Machine-learning estimates:

According to ML-r²SCAN, La₃RhHf₂Ga₃ (P6̄2m, no. 189) has an imaginary part of the interband dielectric function at 0.5 eV of 68. According to ML-r²SCAN, BaLa2Cu5AgPt (Amm2) has an imaginary part of the interband dielectric function at 0.5 eV of 74. At the ML-r²SCAN+rVV10 level, Ni₂TePt₃Se₁₀ (P1, no. 1) shows an imaginary part of the interband dielectric function at 0.5 eV of 7.8. At the ML-r²SCAN level, Heusler YBiPd₂ shows an imaginary part of the interband dielectric function at 0.5 eV of 34.7. According to ML-r²SCAN+rVV10, BaY₄S₅ (C2/m, no. 12) has an imaginary part of the interband dielectric function at 0.5 eV of 47. At the ML-r²SCAN+rVV10 level, Cs2Sr6Hf2Zn2Au (P4/nmm) shows an imaginary part of the interband dielectric function at 0.5 eV of 42.7. At the ML-r²SCAN level, InGa4S8 (R-3m) shows an imaginary part of the interband dielectric function at 0.5 eV of 7.7. At the ML-r²SCAN level, Pu7Ti2Al14ZnNi9 (P-6m2) shows an imaginary part of the interband dielectric function at 0.5 eV of 69. According to ML-r²SCAN, Cr₄NbRu₅ (P4/mmm, no. 123) has an imaginary part of the interband dielectric function at 0.5 eV of 109. At the ML-r²SCAN level, ZnLaRh (P321, no. 150) shows an imaginary part of the interband dielectric function at 0.5 eV of 73. At the ML-r²SCAN level, ScHfRhPt (F-43m) shows an imaginary part of the interband dielectric function at 0.5 eV of 49. According to ML-r²SCAN, Zr₂Fe₆Pd₉PtPb₂ (Cmmm, no. 65) has an imaginary part of the interband dielectric function at 0.5 eV of 66. At the ML-r²SCAN level, ScNb3InNiIr5N (P1) shows an imaginary part of the interband dielectric function at 0.5 eV of 54. According to ML-r²SCAN, TiAlNi (P4/nmm) has an imaginary part of the interband dielectric function at 0.5 eV of 45.3. At the ML-r²SCAN level, Sc₄Zn₆PtRh (Pmm2, no. 25) shows an imaginary part of the interband dielectric function at 0.5 eV of 90. At the ML-r²SCAN level, SrMgGe₃ (I4̄m2, no. 119) shows an imaginary part of the interband dielectric function at 0.5 eV of 29.6. At the ML-r²SCAN level, La₃Si₉PdPt₄ (I4̄, no. 82) shows an imaginary part of the interband dielectric function at 0.5 eV of 54. At the ML-r²SCAN level, LaAu₂Ag₂ (Cmmm, no. 65) shows an imaginary part of the interband dielectric function at 0.5 eV of 56. According to ML-r²SCAN+rVV10, NbS₅ (P2₁/m, no. 11) has an imaginary part of the interband dielectric function at 0.5 eV of 4.13. According to ML-r²SCAN, Al3Zn3InGa3Sn2 (P31m) has an imaginary part of the interband dielectric function at 0.5 eV of 194. According to ML-r²SCAN+rVV10, OsPtSb₆ (C2/m, no. 12) has an imaginary part of the interband dielectric function at 0.5 eV of 2.98. At the ML-r²SCAN level, Pd₆IrSn₂ (Fmmm, no. 69) shows an imaginary part of the interband dielectric function at 0.5 eV of 78. At the ML-r²SCAN level, Zr₄GaC₂P (P6̄m2, no. 187) shows an imaginary part of the interband dielectric function at 0.5 eV of 23.7. According to ML-r²SCAN, ZrIn₃Co₆AgW₃ (P4/mmm, no. 123) has an imaginary part of the interband dielectric function at 0.5 eV of 40.3. According to ML-r²SCAN, Mn2Hg4Pt9Se3 (I4/mmm) has an imaginary part of the interband dielectric function at 0.5 eV of 60. According to ML-r²SCAN, ScIrCa (P6̄2m, no. 189) has an imaginary part of the interband dielectric function at 0.5 eV of 41.4. At the ML-r²SCAN level, La₂RhPt₃Ga₄ (P3̄m1, no. 164) shows an imaginary part of the interband dielectric function at 0.5 eV of 77. At the ML-r²SCAN level, La₁₀YbIn₁₁Au₃O (P6₃mc, no. 186) shows an imaginary part of the interband dielectric function at 0.5 eV of 55. At the ML-r²SCAN level, La₄CuAg₂Sn₉Au₁₂ (P4̄m2, no. 115) shows an imaginary part of the interband dielectric function at 0.5 eV of 75. At the ML-r²SCAN level, W₂Tc₃Al (P4/mmm, no. 123) shows an imaginary part of the interband dielectric function at 0.5 eV of 29.4. At the ML-r²SCAN level, CuIn₂S₄ (Fd3̄m, no. 227) shows an imaginary part of the interband dielectric function at 0.5 eV of 22.4. According to ML-r²SCAN, Zr₁₅GaCu₆Pd₁₅ (Pnma, no. 62) has an imaginary part of the interband dielectric function at 0.5 eV of 83.